Properties predicted by machine learning for real and hypothetical materials (not first-principles results).

Crystal; Symmetry; Theory; Estimated VBM–CBM gap [eV]
ordered Hf₀.₈₇₅Ti₀.₁₂₅NbBN; Amm2, No. 38; ML-DFT-r2SCAN; 0.00
tellurium(II) bromide; P6₃/mmc, No. 194; ML-r2SCAN+rVV10; 0.95